Machine-learning estimates.

[ML-r²SCAN] orthorhombic BaSrSiO4 (space group P212121), (1 0 0) surface: surface energy = 0.97 J/m²
[ML-r²SCAN] tetragonal Fe3Co2Ir (space group I4/mmm), (1 1 2) surface: surface energy = 2.65 J/m²
[ML-r2SCAN+rVV10] Hg8Zn3InTe12 (space group P1), (110) surface: surface energy = 0.30 J/m²
[ML-r2SCAN+rVV10] tetragonal TiW (space group I4/mmm), (1 1 0) surface: surface energy = 2.78 J/m²
[ML-r²SCAN] rhombohedral BaPdCd (space group R-3m), (0001) surface: surface energy = 0.38 J/m²
[ML-r²SCAN] Zr4CuInC2 (space group P-6m2), (21-30) surface: surface energy = 1.75 J/m²
[ML-r²SCAN] hexagonal SrB2O4 (space group P63), (20-21) surface: surface energy = 0.88 J/m²
[ML-r2SCAN+rVV10] orthorhombic NaSrFeF6 (space group P212121), (0 1 1) surface: surface energy = 0.60 J/m²